Surrogate-model predictions

formula	space group	case	functional	remark	result
CaF2	Fm-3m	Cl migration by the vacancy mechanism, fluorite-type, on F's site, paired with a vacancy of F, charge -1	ML-hybrid DFT (HSE06)	-	migration barrier 3.24 eV
alpha-Al₂O₃	-	vacancy–Ni defect pair (V_O–Niᵢ)	estimated hybrid DFT (HSE06)	shallow levels aren't counted	transition level above valence band (+5/+4) 0.05 eV
4H-SiC	P63mc	B on C's site next to interstitial Cu	ML-estimated hybrid DFT (HSE06)	shallow levels aren't counted	transition level above valence band (+1/0) 0.26 eV
zircon-type O₄SiZr	-	interstitial Ag diffusion, neutral	ML-DFT (r2SCAN)	-	migration barrier 0.07 eV